Surrogate-model predictions

{"compound": "Cu2O", "space_group": "Pn-3m", "system": "Fe(i) [+1], cuprite", "method": "surrogate r2SCAN", "energy barrier for diffusion (excluding formation) [eV]": 0.44}
{"compound": "zinc-blende ZnSe", "system": "nearest-neighbour configuration of Zn on the Se sublattice and Si on the Se sublattice", "method": "surrogate HSE06", "charge-conserving binding energy for Si_Se(-2) + Zn_Se(+2) → Si_Se–Zn_Se(0) [eV]": 1.96}
{"compound": "wurtzite GaN", "system": "substitutional Si on the Ga sublattice paired with interstitial Cu", "method": "surrogate HSE06", "binding energy for all-neutral constituents [eV]": 0.93}
{"compound": "Al2O3", "space_group": "R-3c", "system": "Re substituting Al and migrating via a Al vacancy with charge -2, corundum", "method": "ML-predicted r2SCAN", "diffusion barrier [eV]": 2.96}
{"compound": "zinc-blende ZnS", "system": "interstitial Zr atoms in charge state +4", "method": "ML-predicted r2SCAN", "diffusion barrier [eV]": 1.75}
{"compound": "beta-Ga2O3", "space_group": "C2/m", "system": "Mo on Ga's site next to Si on O's site", "method": "ML-estimated HSE06", "binding energy (positive if they attract) (Mo_Ga(+1) + Si_O(+2) → Mo_Ga–Si_O(+3)) [eV]": 0.06}
{"compound": "C", "space_group": "Fd-3m", "system": "Mg on C's site next to interstitial Co", "method": "ML-HSE06", "pair binding energy at total charge -1 [eV]": 3.72}
{"compound": "zinc-blende ZnTe", "system": "In_Zn substitutional defect in the first coordination shell of the P_Te substitutional defect", "method": "ML-predicted HSE06", "binding energy (positive if they attract) (between neutral defects) [eV]": 2.83}
{"compound": "zinc-blende BAs", "system": "Na-on-B substitution paired with a single C atom replacing As at nearest-neighbour distance", "method": "estimated HSE06", "binding energy when E_F lies at mid-gap [eV]": 0.94}
{"compound": "baddeleyite (ZrO2)", "system": "nearest-neighbour pair of Na occupying one Zr site and S on the O sublattice", "method": "surrogate HSE06", "remark": "shallow levels aren't counted", "energy of the +3/+1 transition above the valence band top [eV]": 1.63}
{"compound": "zinc-blende GaAs", "space_group": "F-43m", "system": "interstitial Ni atom in the first coordination shell of the Re_Ga substitutional defect", "method": "surrogate HSE06", "remark": "shallow levels aren't counted", "+2/+1 thermodynamic level (from VBM) [eV]": 0.15}
{"compound": "low quartz (SiO₂)", "system": "defect pair of As at the Si position and vanadium in an interstitial position", "method": "ML-HSE06", "pairing energy (positive if bound) for As_Si⁰ + vanadiumᵢ⁺ ⇌ (As_Si–vanadiumᵢ)⁺ [eV]": 2.75}
{"compound": "Hf0.5Zr0.5O2 in hafnia's polar orthorhombic form, with Hf and Zr in alternate (001) planes", "system": "Sc_Zr-Sc_Zr pair", "method": "estimated HSE06", "binding energy associated with Sc_Zr(-1) + Sc_Zr(-1) → Sc_Zr–Sc_Zr(-2) [eV]": -0.15}
{"compound": "wurtzite AlN", "system": "nearest-neighbor pair of a Na interstitial and a Ti atom occupying an Al site", "method": "ML-predicted HSE06", "defect-pair binding energy for Ti_Al(-1) + Na_i(+1) → Ti_Al–Na_i(0) [eV]": 1.14}
{"compound": "SiC", "space_group": "P63mc", "system": "Zr migration by the vacancy mechanism, 4H, on Si's site, paired with a vacancy of Si, charge -2", "method": "estimated r2SCAN", "diffusion barrier [eV]": 3.59}
{"compound": "monoclinic HfO2", "space_group": "P21/c", "system": "F-on-O substitution and the Cu interstitial side by side", "method": "ML-estimated HSE06", "Fermi-level-dependent binding energy at the conduction band's bottom [eV]": 1.06}
{"compound": "diamond cubic Si", "space_group": "Fd-3m", "system": "interstitial C and an interstitial Cu atom side by side", "method": "surrogate HSE06", "pair binding energy (C_i(-1) + Cu_i(0) → C_i–Cu_i(-1)) [eV]": 1.61}
{"compound": "ZrSiO4", "space_group": "I41/amd", "system": "nearest-neighbour configuration of a single Be interstitial and a single H interstitial", "method": "estimated HSE06", "remark": "shallow levels aren't counted", "transition level for +3/+1 relative to the VBM [eV]": 3.43}
{"compound": "rutile SnO2", "space_group": "P42/mnm", "system": "Fe interstitial adjacent to Cl substituting for O", "method": "surrogate HSE06", "energy released by the reaction Cl_O(+1) + Fe_i(+1) → Cl_O–Fe_i(+2) [eV]": -0.41}
{"compound": "Ge", "system": "K_i in the +1 charge state, diamond-cubic", "method": "surrogate HSE06", "hopping barrier for long-range diffusion [eV]": 1.39}
{"compound": "A-type La2O3", "system": "complex of P at a La site and interstitial H", "method": "ML-HSE06", "remark": "shallow levels aren't counted", "position of the -1/-3 level above the VBM [eV]": 4.41}
{"compound": "zinc-blende SiGe", "space_group": "F-43m", "system": "nearest-neighbor pair of substitutional lithium on the silicon sublattice and arsenic substituting for silicon, an ordered alloy", "method": "estimated HSE06", "neutral binding energy [eV]": 1.38}
{"compound": "bulk 2H-WS2", "system": "V_W-Fe_i pair", "method": "ML-HSE06", "binding energy of the -2 complex [eV]": 2.58}
{"compound": "BN", "space_group": "F-43m", "system": "interstitially diffusing La in charge state +3, zinc-blende", "method": "surrogate HSE06", "kinetic barrier to long-range diffusion [eV]": 3.07}
{"compound": "bixbyite Sc2O3", "system": "one Ta atom in place of a host Sc atom with C at a site normally held by Sc as its nearest neighbour", "method": "ML-estimated HSE06", "remark": "shallow levels aren't counted", "ε(-3/-4) referenced to the valence band edge [eV]": 5.65}
{"compound": "bulk 2H-MoS2", "system": "complex of C on the S site and a Cl interstitial", "method": "ML-predicted HSE06", "remark": "shallow levels aren't counted", "+1/0 level below the conduction band minimum [eV]": 1.33}
{"compound": "rutile TiO2", "system": "complex of one Ga atom in place of a host O atom and a single Si atom replacing Ti at nearest-neighbour separation", "method": "ML-predicted HSE06", "pair binding energy (Ga_O(-1) + Si_Ti(0) → Ga_O–Si_Ti(-1)) [eV]": 0.58}
{"compound": "cubic Y2O3", "system": "La_Y-O_i complex", "method": "ML-estimated HSE06", "pair binding energy for a Fermi level at the conduction band's bottom [eV]": 0.08}
{"compound": "zinc-blende AlAs", "space_group": "F-43m", "system": "Al vacancy adjacent to Mg at a site normally held by Al", "method": "ML-HSE06", "stabilization energy of the pair in Mg_Al(-1) + v_Al(-2) → Mg_Al–v_Al(-3) [eV]": -0.4}
{"compound": "GaP", "space_group": "F-43m", "system": "Be hopping via vacancies, zinc-blende, on Ga's site, paired with a vacancy of Ga, charge -4", "method": "ML-r2SCAN", "migration barrier [eV]": 1.99}
{"compound": "wurtzite ZnO", "system": "extra, interstitial Ni atom beside P in place of one O atom", "method": "estimated HSE06", "remark": "shallow levels aren't counted", "+2/+1 ionization level above the VBM [eV]": 0.47}
{"compound": "alpha-SnO", "space_group": "P4/nmm", "system": "nearest-neighbour configuration of K occupying one Sn site and S on the O sublattice", "method": "estimated HSE06", "binding energy (positive if they attract) (K_Sn(-1) + S_O(0) → K_Sn–S_O(-1)) [eV]": -0.06}